Estimated by a model fitted to DFT

According to ML-HSE06, a complex of In substituting for Hf and a Fe interstitial in ferroelectric orthorhombic hafnium oxide (remark: shallow levels aren't counted) has an ε(2+/1+) − Ev of 2.12 eV.